Machine-learning estimates, not calculations

Compound & Case & Method & Remark & Result \\
\hline
ferroelectric orthorhombic HfO2 & interstitial N beside substitutional Ca on the Hf sublattice & ML-predicted HSE06 & - & neutral-state association energy 3.44 eV \\
4H-SiC & F on C's site next to Mo on Si's site & ML-predicted HSE06 & shallow levels aren't counted & +2/+1 transition level relative to the CBM (downward) 1.83 eV \\